Estimated by a model fitted to DFT

Compound & Method & Remark & Result \\
\hline
cubic ZrCoBi (110) on orthorhombic YF$_3$ (010) & estimated r2SCAN+rVV10 & - & ideal work of separation (W$_{sep}$) 0.8 J/m^2 \\
Pm-3m HfIr3(110) on Cmcm Fe3Al2Si4(021) & estimated r2SCAN+rVV10 & - & ideal work of separation (W$_{sep}$) 5 J/m^2 \\
orthorhombic CoGe$_2$ (110) on hexagonal SrAg$_5$ (10$\bar{1}$0) & estimated r2SCAN+rVV10 & - & ideal work of separation (W$_{sep}$) 2 J/m^2 \\
K (110) on top of ZrO$_2$ (100) (polar orthorhombic hafnia structure) & estimated r2SCAN+rVV10 & this method failed a lab check: a work of adhesion's change between two substrates & separation work 0.8 J/m^2 \\
cubic ScAs (100) on cubic ScSb (100) & estimated r2SCAN+rVV10 & - & ideal work of separation (W$_{sep}$) 0.6 J/m^2 \\
cubic MgCu$_2$ (100) on orthorhombic Cr$_3$C$_2$ (001) & estimated r2SCAN+rVV10 & - & ideal work of separation (W$_{sep}$) 3.1 J/m^2 \\
orthorhombic SrSnO$_3$ (001) on cubic ZnAl$_2$O$_4$ (110) & estimated r2SCAN+rVV10 & - & ideal work of separation (W$_{sep}$) 3 J/m^2 \\
cubic HfC (100) on tetragonal BaCu$_2$O$_2$ (112) & estimated r2SCAN+rVV10 & this method failed a lab check: work of separation & ideal work of separation (W$_{sep}$) 1.4 J/m^2 \\
orthorhombic TiGe$_2$ (111) on hexagonal MoSe$_2$ (0001) & estimated r2SCAN+rVV10 & this method failed a lab check: work of separation & ideal work of separation (W$_{sep}$) 0.4 J/m^2 \\
cubic Pt (111) on orthorhombic FeAl$_6$ (001) & estimated r2SCAN+rVV10 & - & ideal work of separation (W$_{sep}$) 5 J/m^2 \\
cubic YP (100) on trigonal La$_2$O$_2$S (01$\bar{1}$1) & estimated r2SCAN+rVV10 & this method failed a lab check: work of separation & ideal work of separation (W$_{sep}$) 1.2 J/m^2 \\
cubic Cr (111) on hexagonal Mg (0001) & estimated r2SCAN+rVV10 & - & ideal work of separation (W$_{sep}$) 2.3 J/m^2 \\
hexagonal Nb$_2$AlC (0001) on tetragonal Rb$_2$CaH$_4$ (001) & estimated r2SCAN+rVV10 & this method failed a lab check: work of separation & ideal work of separation (W$_{sep}$) 0.7 J/m^2 \\
cubic HfRu (110) on orthorhombic Ag$_3$Sn (001) & estimated r2SCAN+rVV10 & - & ideal work of separation (W$_{sep}$) 2.7 J/m^2 \\
R-3c Fe2O3(01-12) on Pbcm TlF(100) & estimated r2SCAN+rVV10 & - & ideal work of separation (W$_{sep}$) 0.5 J/m^2 \\
trigonal TiSe$_2$ (0001) on monoclinic HgCdO$_2$ (010) & estimated r2SCAN+rVV10 & this method failed a lab check: work of separation & ideal work of separation (W$_{sep}$) 0.4 J/m^2 \\